Output of a DFT surrogate for materials that may not exist (not calculations)

ML-r2SCAN+rVV10 run on BeB12N2 (space group R-3m, rhombohedral) finished: predicted bandgap = 1.80 eV
ML-r2SCAN with HSE06 band edges run on WTaNaN4 (space group Pnma, orthorhombic), point defect Cu_N, Δμ at the growth limit of lowest defect ΔHf (remark: further charges may be stable) finished: E_form (EF at midgap) = 1.96 eV
ML-r2SCAN+U run on Ba3CeCr3Co4O18 (space group C2/c) finished: formation energy per atom = -2.21 eV atom⁻¹
ML-r2SCAN and r2SCAN+rVV10 run on PdBaTe (space group I41md, tetragonal) finished: ε(0) = 17.3
ML-hybrid DFT (HSE06) run on CaGeTe2 (space group R-3m, rhombohedral) finished: predicted bandgap = 1.90 eV
ML-r2SCAN+rVV10 run on Zr2TiS2 (space group I4/mmm, tetragonal) finished: bulk elastic modulus = 114 GPa
ML-hybrid DFT (HSE06) run on Ca5SrTe6 (space group C2/m, monoclinic), point defect Sb_Te (remark: further charges may be stable) finished: trap level Et − Ev (0/−) = 0.73 eV
ML-DFT (r2SCAN) run on Ta2KF8 (space group C2/m, monoclinic) finished: predicted bandgap = 0.00 eV